Estimated by a model fitted to DFT

Crystal, Symmetry, Case, Method, Remark, Result
silicon, -, "nearest-neighbor pair of interstitial O and an extra, interstitial Cu atom", estimated HSE06, shallow levels aren't counted, +1/0 thermodynamic level (from VBM) 1.07 eV
β-Ga2O3, -, Nb substituting Ga and migrating via a Ga vacancy in the -3 charge state, surrogate r2SCAN, -, kinetic barrier to long-range diffusion 2.44 eV
BN, -, "mobile interstitial Cd [+2], hexagonal", surrogate r2SCAN, -, long-range migration barrier 0.26 eV
diamond-cubic germanium, Fd-3m, substitutional vanadium next to substitutional Au, surrogate HSE06, -, complex binding energy for (Au_Ge–vanadium_Ge) (q = -1) formed from Au_Ge (q = 0) + vanadium_Ge (q = -1) (> 0 is attractive) 1.1 eV
GaP, F-43m, "interstitial Sn diffusion, zinc-blende, charge +2", estimated r2SCAN, -, activation energy for migration 1.36 eV
monoclinic HfO2, -, "iron replacing a hafnium atom next to an extra, interstitial copper atom", ML-HSE06, -, neutral binding energy 4.91 eV
β-SiC, -, complex of the P-on-Si substitution and one Al atom in place of a host C atom at nearest-neighbour separation, surrogate HSE06, -, "complex binding energy, Al_C(0) + P_Si(+1) → Al_C–P_Si(+1) 0.96 eV"
alpha-quartz GeO2, P3121, Ga on O's site next to Hf on Ge's site, surrogate HSE06, -, binding energy (positive if they attract) (Ga_O(+3) + Hf_Ge(0) → Ga_O–Hf_Ge(+3)) 0.86 eV
molybdenite (MoS2), P63/mmc, first-neighbour pair formed by an extra Mn atom between lattice sites and an extra Co atom between lattice sites, ML-predicted HSE06, shallow levels aren't counted, +2/+1 ionization level above the VBM 0.78 eV
ZnS, -, "Pd atom at an interstitial site carrying total charge +1, zinc-blende", estimated r2SCAN, -, long-range migration barrier 0.36 eV
A-type La2O3, -, Zn_La-Cu_i complex, surrogate HSE06, -, energy released by the reaction Zn_La(-3) + Cu_i(-1) → Zn_La–Cu_i(-4) 0.47 eV
wurtzite GaN, -, nearest-neighbor pair of calcium at a gallium site and a Ba_Ga substitution, estimated HSE06, -, binding energy for Ba_Ga(+1) + Ca_Ga(-1) → Ba_Ga–Ca_Ga(0) 0.77 eV
bixbyite In2O3, Ia-3, nearest-neighbor pair of substitutional yttrium on the indium sublattice and substitutional nitrogen on the oxygen sublattice, ML-predicted HSE06, -, binding energy (positive if they attract) (Fermi level at the host's own trapped hole's level) -0.27 eV
theta-Al2O3, C2/m, Ge_Al substitutional defect and one P atom in place of a host Al atom side by side, surrogate HSE06, shallow levels aren't counted, -1/-3 charge-state transition energy above the VBM 6.09 eV
wurtzite ZnO, P63mc, substitutional N on the O sublattice beside Ge in place of one Zn atom, ML-HSE06, -, binding energy (positive if they attract) (Ge_Zn(+2) + N_O(-1) → Ge_Zn–N_O(+1)) 1.9 eV
monoclinic ZrO2, P21/c, nearest-neighbour configuration of Nb on the Zr sublattice and a single Zr atom replacing O, surrogate HSE06, shallow levels aren't counted, thermodynamic -2/-3 level above the valence band 5.13 eV
LiTaO3, R3c, "Sb migration by the interstitial mechanism, rhombohedral, charge +3", estimated r2SCAN, -, diffusion barrier 1.97 eV
tetragonal SrTiO3, -, Cu on Sr's site next to Hf on Sr's site, ML-HSE06, shallow levels aren't counted, (+2/+1) level measured from the valence band maximum 1.01 eV
MgO, Fm-3m, first-neighbour pair formed by Nb on the Mg sublattice and N at a site normally held by O, estimated HSE06, shallow levels aren't counted, energy of the 0/-1 transition below the conduction band bottom 0.52 eV
wurtzite AlN, -, Cl occupying one N site in the first coordination shell of Ca occupying one Al site, surrogate HSE06, -, charge-neutral pair binding energy 4.72 eV
anatase TiO2, I41/amd, Li-on-Ti substitution adjacent to a single Li interstitial, surrogate HSE06, -, binding energy for Li_Ti(+1) + Li_i(+1) → Li_Ti–Li_i(+2) 0.35 eV
ZnSe, F-43m, "Sb(i)^+3, zinc-blende", ML-predicted HSE06, -, long-range migration barrier 1.22 eV
cuprite Cu2O, -, "Ni_i interstitial beside an extra, interstitial H atom", estimated HSE06, -, complex binding energy with E_F at the conduction band's bottom 0.42 eV
InGaZnO4, P2/m, "S(i)(-2), ordered crystalline", ML-predicted r2SCAN, -, migration barrier 1.13 eV